# A fitted model's guesses

With ML-r2SCAN, we obtain for amorphous Fe-Si-Zr-P alloy (17 at.% Si, 5 at.% Zr and 3 at.% P, balance Fe) (remark: a learned potential made the glass) a formation energy of -0.10 eV/atom.
With ML-r2SCAN+rVV10 with HSE06 band edges, we obtain for Fm-3m CdF2(110) on F-43m InP(110) a valence offset (film less substrate) of -4.27 eV.
With ML-r2SCAN, we obtain for Ag3Hg in Amm2 a mean linear thermal expansion at 300 K of 23.5 ppm/K.
With ML-r2SCAN, we obtain for a (010)-oriented surface of YHf2WNb5 in C2221 a surface energy of 1.85 J/m².
With ML-r2SCAN, we obtain for In3Co in P4/mbm an estimated band gap of 0.00 eV.
With ML-r2SCAN with HSE06's shift, we obtain for amorphous aluminum magnesium phosphorus oxide (Mg/(Al+Mg+P) = 0.16, P/(Al+Mg+P) = 0.11) (remark: a learned potential made the glass; this method failed a lab check) an estimated Tauc gap of 5.66 eV.
With ML-r2SCAN, we obtain for a (100)-oriented surface of KHf2TiN4 in Pm a work function of 2.24 eV.
With ML-r2SCAN+rVV10, we obtain for N and S on each other's sites in C14H20N2NaS2P in Cc (charge: 0) an energy to exchange two nearby atoms of 1.22 eV.
With ML-r2SCAN, we obtain for BaCd3Zr4O12 in Pm a hole mass of 3.08 m_e.
With ML-HSE06, we obtain for Pr3TaO4Br6 in P63/m (remark: 4f levels left out) an estimated band gap of 4.17 eV.
With ML-r2SCAN+rVV10, we obtain for P4/mmm TiAl(110) on Fd-3m Ge(111) (remark: this method failed a lab check) a work of separation of 2.31 J/m².
With ML-r2SCAN+rVV10, without spin-orbit coupling, averaged at 300 K, over all directions, we obtain for Sc2GaPN4 in Pc a mean hole mass of 1.41 mₑ.